Values estimated by a neural network for possibly hypothetical materials (not first-principles results):

[ML-DFT-HSE06] CuCrSe4 (P21/c): estimated band-gap energy = 0.0 eV
[ML-HSEsol] SbO(PO4) (P212121): estimated band-gap energy = 4.7 eV
[ML-DFT-HSE06] Rb2SrZnCl3F3 (Fm-3m): estimated band-gap energy = 6.2 eV
[ML-DFT-HSE06] Ca4YScN4 (P3m1): estimated band-gap energy = 0.0 eV
[ML-DD-r²SCANH with spin-orbit coupling] BaGd2GeO3N2 (I4cm): estimated band-gap energy = 3.8 eV
[ML-DFT-HSE06] Er6TeAu6S2 (P31m) (remark: 4f levels left out): estimated band-gap energy = 0.0 eV
[ML-DFT-HSE06] Ga10Sn5Te10AsP6 (Pmm2): estimated band-gap energy = 0.0 eV
[ML-DFT-HSE06] Sr2Pd2Au2C5N6 (Pban): estimated band-gap energy = 2.1 eV
[ML-DFT-HSE06] K2CuSi4 (P-4m2): estimated band-gap energy = 0.2 eV
[ML-DFT-HSE06] Pa2Ni9P (Pmm2): estimated band-gap energy = 0.0 eV
[ML-DFT-HSE06] Cs4Au2OF12 (P1): estimated band-gap energy = 4.0 eV
[ML-DFT-HSE06] Ra2Al8Si3Sn2Se2S6 (P-1): estimated band-gap energy = 1.5 eV
[ML-HSE06+D3] KLa2Mg6Bi6As2 (P21/c): estimated band-gap energy = 0.0 eV
[ML-DFT-HSE06] NiCo3S4 (Cm): estimated band-gap energy = 0.8 eV
[ML-DFT-HSE06] PbMnS3 (C2/c): estimated band-gap energy = 0.6 eV
[ML-DFT-HSE06] MgCo2NiC (P4/mmm): estimated band-gap energy = 0.0 eV
[ML-DFT-HSE06] Ca2MgO3 (P-1): estimated band-gap energy = 5.6 eV
[ML-DFT-HSE06] SrAcOsO6 (P-1): estimated band-gap energy = 1.4 eV
[ML-DFT-HSE06] ZrNb4O8 (P-6m2): estimated band-gap energy = 1.2 eV
[ML-DFT-HSE06] FrCr(C2O4)2·2H2O (C2/m): estimated band-gap energy = 4.7 eV
[ML-DFT-HSE06] CoScZrO5 (Pbca): estimated band-gap energy = 3.6 eV
[ML-DFT-HSE06] Ba2ZrCu4OF12 (P21/c): estimated band-gap energy = 0.5 eV
[ML-DFT-HSE06] IrRhAg2As2 (P-4m2): estimated band-gap energy = 0.0 eV
[ML-DD-r²SCANH with spin-orbit coupling] SrAu2O4 (I41/a): estimated band-gap energy = 3.6 eV
[ML-DFT-HSE06] C17H14ClNO2 (P-1): estimated band-gap energy = 3.5 eV
[ML-DFT-HSE06] CaZrTiSiO7 (C2): estimated band-gap energy = 4.9 eV
[ML-DFT-HSE06] LaNaTeO (P-1): estimated band-gap energy = 2.9 eV
[ML-DFT-HSE06] Ba3Ca5Mn4Ga4O24 (I4/mmm): estimated band-gap energy = 0.0 eV
[ML-GW (G0W0@r²SCAN)] BaZnSnO4 (P-3): estimated band-gap energy = 4.4 eV
[ML-DD-r²SCANH with spin-orbit coupling] ZnInAsSe (R3m): estimated band-gap energy = 1.0 eV
[ML-DFT-HSE06] Cs6Y5Ag4Bi5S20 (P-3m1): estimated band-gap energy = 1.8 eV
[ML-DFT-HSE06] KLa2Cl7 (Cmmm): estimated band-gap energy = 5.4 eV